Learned estimates of DFT results for materials that may not exist

ML-r2SCAN+rVV10 gives ordered Rb2Te0.5S0.5 (P4/mmm, no. 123) an energy offset between the first and second valence bands of 0.000 eV.
ML-r2SCAN shifted to the HSE06 gap gives NaNb3O8 (sodium triniobate) (P21/m, no. 11) a Δn(λ → ∞) of 0.099.
ML-r2SCAN meta-GGA predicts that LaAgGa6 (P4/mmm) has a mean sound speed of 2.31 km s⁻¹.
ML-r2SCAN meta-GGA predicts that Fe3Pt3Ga2 (Immm) has a spin polarization at EF of -38 %.
ML-r2SCAN meta-GGA predicts that Ta4RhIr (I422, no. 97) has an inverse volume compressibility of 256 GPa.
ML-r2SCAN+rVV10 predicts that I4/mmm BaO2(001) on Pm-3m SrZrO3(100) has a closest atomic contact across the interface of 2.22 Å.
ML-r2SCAN meta-GGA predicts that Y2MgIr (Pnma, no. 62) has a density of electronic states at εF of 0.676 per eV per atom.
ML-r2SCAN+rVV10 gives Y2W3N6 (P63/mcm, no. 193) a predicted Eg (direct) of 0.65 eV.